Machine-learning estimates, not calculations

BaAgSb(0001) [P6$_3$/mmc] covered by TaO$_2$(101) [P4$_2$/mnm] | ML-r²SCAN+rVV10 (remark: this method failed a lab check: work of separation) | work of separation 0.48 J/m²
Cu$_2$ZnSnSe$_4$(100) [I-4] covered by Ba$_2$NF(10-14) [R-3m] | ML-r²SCAN+rVV10 | work of separation 1.43 J/m²
Hf$_3$AlN(010) [Cmcm] covered by Ir(100) [Fm-3m] | ML-r²SCAN+rVV10 | work of separation 6.47 J/m²
HfSi(110) [Pnma] covered by Ta$_2$AlC(0001) [P6$_3$/mmc] | ML-r²SCAN+rVV10 | work of separation 4.03 J/m²
P(010) [Cmce] covered by K$_2$O(111) [Fm-3m] | ML-r²SCAN+rVV10 | work of separation 0.35 J/m²
NbB(001) [Cmcm] covered by Cu$_6$Sn$_5$(110) [C2/c] | ML-r²SCAN+rVV10 | work of separation 3.09 J/m²
ZnGa$_2$O$_4$(111) [Fd-3m] covered by Al$_5$C$_3$N(0001) [P6$_3$/mmc] | ML-r²SCAN+rVV10 | work of separation 2 J/m²
NdTe(100) [Fm-3m] covered by TaRu(101) [P4/mmm] | ML-r²SCAN+rVV10 | work of separation 2.21 J/m²
TaSb$_2$(20-1) [C2/m] covered by HfSi$_2$(001) [Cmcm] | ML-r²SCAN+rVV10 | work of separation 1.84 J/m²
NiB(010) [Cmcm] covered by Nb$_2$AlC(10-10) [P6$_3$/mmc] | ML-r²SCAN+rVV10 | work of separation 2.74 J/m²
Ba$_2$BiSbO$_6$(10-14) [R-3] covered by Cu$_2$O(110) [Pn-3m] | ML-r²SCAN+rVV10 | work of separation 0.95 J/m²
I4/mmm Pt2Si(101) on I-4 Ti3Ge(110) | ML-r²SCAN+rVV10 | work of separation 3.42 J/m²
R-3c RhF3(01-12) on R-3c GaF3(01-12) | ML-r²SCAN+rVV10 | work of separation 2.09 J/m²
Sm$_2$O$_2$S(0001) [P-3m1] covered by Ni$_3$N(0001) [P6$_3$22] | ML-r²SCAN+rVV10 (remark: this method failed a lab check: work of separation) | work of separation 1.84 J/m²
NaCl(110) [Fm-3m] covered by AgCd$_2$GaS$_4$(100) [Pmn2$_1$] | ML-r²SCAN+rVV10 | work of separation 0.4 J/m²
CoPt(100) [P4/mmm] covered by NdPt$_2$(110) [Fd-3m] | ML-r²SCAN+rVV10 | work of separation 4.17 J/m²
Fm-3m Co2MnGa(100) on R-3m Ca2AsI(10-14) | ML-r²SCAN+rVV10 (remark: this method failed a lab check: work of separation) | work of separation 1.5 J/m²
SrN$_2$O$_6$(110) [Pa-3] covered by ThTe(110) [Pm-3m] | ML-r²SCAN+rVV10 (remark: this method failed a lab check: work of separation) | work of separation 2.35 J/m²
Li(110) [Im-3m] covered by LaRh$_2$(110) [Fd-3m] | ML-r²SCAN+rVV10 | work of separation 2.07 J/m²
LaNi$_2$(100) [Fd-3m] covered by Mo$_3$Ga(111) [Pm-3n] | ML-r²SCAN+rVV10 | work of separation 3.63 J/m²
SnSe(100) [Pnma] covered by Nb(110) [Im-3m] | ML-r²SCAN+rVV10 (remark: this method failed a lab check: work of separation) | work of separation 2.24 J/m²
Fd-3m LaRh2(100) on Pm-3m PdCu3(100) | ML-r²SCAN+rVV10 | work of separation 3.42 J/m²
Y$_2$BiO$_2$(101) [I4/mmm] covered by Y$_2$C(10-14) [R-3m] | ML-r²SCAN+rVV10 | work of separation 1.87 J/m²
BiOBr(001) [P4/nmm] covered by V(100) [Im-3m] | ML-r²SCAN+rVV10 (remark: this method failed a lab check: work of separation) | work of separation 0.63 J/m²
Ag$_3$Sn(001) [Pmmn] covered by TiB(001) [Pnma] | ML-r²SCAN+rVV10 | work of separation 2.66 J/m²
Rh$_2$P(111) [Fm-3m] covered by Ta$_2$Ni(101) [I4/mcm] | ML-r²SCAN+rVV10 | work of separation 4.22 J/m²
KTaO$_3$(110) [Pm-3m] covered by SrHfO$_3$(010) [Pnma] | ML-r²SCAN+rVV10 | work of separation 1.32 J/m²
Sb$_2$Se$_3$(100) [Pnma] covered by Cr$_3$C$_2$(001) [Pnma] | ML-r²SCAN+rVV10 (remark: this method failed a lab check: work of separation) | work of separation 2.25 J/m²
LiZnN(110) [F-43m] covered by Ag(111) [Fm-3m] | ML-r²SCAN+rVV10 (remark: this method failed a lab check: work of separation) | work of separation 1.26 J/m²
BaAgP(10-10) [P6$_3$/mmc] covered by HfN(100) [Fm-3m] | ML-r²SCAN+rVV10 (remark: this method failed a lab check: work of separation) | work of separation 1 J/m²
CuPN$_2$(100) [I-42d] covered by AgScSe$_2$(10-10) [P-3m1] | ML-r²SCAN+rVV10 | work of separation 1.22 J/m²
Ir$_3$Ge$_7$(100) [Im-3m] covered by Cu$_3$Au(100) [Pm-3m] | ML-r²SCAN+rVV10 | work of separation 2.77 J/m²